Machine-learning estimates for materials that may not exist

With ML-r2SCAN, we obtain for Zr4GeSb2O14 in C2/c, no. 15 an estimated band gap of 3.1 eV.
Calculations on InAs/In0.9375Al0.0625P on In0.3125Al0.6875As(001) with ML-HSE06 + spin-orbit coupling (remark: this method failed a lab check) yield a hole barrier from the first layer into the second of 0.7 eV.
Calculations on the Ag0.5K0.5TaO3/BiGaO3 heterojunction on a (001) BaSnO3 substrate with an ML model of a dielectric-dependent hybrid + spin-orbit coupling (remark: this method failed a lab check) yield an electron barrier from the first layer into the second of -0.1 eV.
Calculations on HfSnSe2F6 in P21, no. 4 (at 300 K) with ML-r2SCAN+rVV10 yield an isotopically pure lattice thermal conductivity of 0.9 W/(m K).
Calculations on ordered TlI0.25Br0.75 in Cmmm, no. 65 with ML-r2SCAN+rVV10 yield an estimated band gap of 2.1 eV.
Calculations on Sr0.48Si0.43Ta0.09O1.24N0.22 glass with an ML model of a learned potential yield a density of 4.1 g/cm³.
With ML-r2SCAN+rVV10, we obtain for LiGa2AsSe2 in I-4m2 a mean electron mass of 0.15 m_e.
With ML-r2SCAN+rVV10, we obtain for RaGdAgS3 in C2/m a hole mass of 0.8 m_e.
Calculations on Mo in Al at 800 K with ML-r2SCAN yield a free energy of segregation to grain boundaries of -0.3 eV.
With ML-r2SCAN, we obtain for Yb3Ge5 on GaN(10-10) an interface energy of 1.2 J/m².
With ML-r2SCAN+rVV10, we obtain for a two-layer YSBr slab (remark: this method failed a lab check) a work of separation of 0.20 J/m².
Calculations on the interface between crystalline NbTaN2 and a-ZrO2 with ML-r2SCAN (remark: a learned potential made the glass) yield a unrelaxed work of separation of 2.1 J/m².